La2Sc3V6FeO24 [I-4m2]
functional: ML-r²SCAN
T_D derived from the average phonon frequency: 745 K

Ni2GeSI2O14 [P-31c, no. 163]
functional: ML-r2SCAN+U+rVV10
saturation magnetic polarisation J_s: 0.005 T

GaGe3C3N [Pm, no. 6]
functional: ML-r²SCAN
index of refraction: 2.72

CaY2PtO6 [P2_1/c, no. 14]
functional: ML-r2SCAN shifted to the HSE06 gap
refractive index n (λ = 589 nm): 2.15

NaMg2GaTe4 [Pnma, no. 62]
functional: ML-r2SCAN+rVV10
ρ_calc: 4.14 g/cm3

Sr2Li3CaPd5Au5 [Cmce]
functional: ML-r²SCAN
(ρλ)_max (worst transport axis): 30.9 ×10⁻¹⁶ Ω m²

Mg3Sc3SbPt2Au2N [R3]
functional: ML-r²SCAN
elastic modulus c33: 167 GPa

Zn2In2Bi [P4/mbm]
functional: ML-r²SCAN
ρ_calc: 8.13 g/cm3

Hf3Co4Ni2In3 [I4/mmm]
functional: ML-r²SCAN
saturation magnetic polarisation J_s: 0.015 T

Ga2CoPt3As4 [P-4m2]
functional: ML-r²SCAN
universal elastic anisotropy index: 1.02

Ca2ZnIn [P4/mmm]
functional: ML-r²SCAN
average interband ε₂ between 800 and 2500 nm: 20.4

TlNaTe [Pnma, no. 62]
functional: ML-r2SCAN+rVV10
predicted direct gap E_g,dir with spin-orbit coupling included: 1.22 eV

Sc8AsTe3S3 [R-3m, no. 166]
functional: ML-r2SCAN+rVV10
CIE 1976 lightness: 67.3

Ti6C3OV2 [C2/m, no. 12]
functional: ML-r²SCAN
elastic modulus c66: 114.9 GPa

Sn4Ge3S8 [C2, no. 5], substitutional Mg on the S site (Mg_S)
functional: ML-HSE06
remark: further charges may be stable
(1+/0) thermodynamic transition level below the conduction band edge: 0.63 eV

NiBa3O4 [Pmn2_1, no. 31], antisite Ni on the Ba sublattice (Ni_Ba), in the growth that favours it most
functional: ML-r2SCAN with HSE06 band edges
remark: further charges may be stable
E_f(q = 0, E_F = E_VBM): 1.66 eV